{"formula": "HfUCrP₃", "sg": "P4/mmm", "xc": "ML-r²SCAN", "bulk modulus B0 [GPa]": 113}
{"formula": "Sr₂NiZn", "sg": "P6₃/mmc", "case": "(0001) surface", "xc": "an ML model of the study of adsorption in HSE06+D4 (starting from r²SCAN's structures)", "ΔE_H* (HSE06+D4) [eV]": -0.65}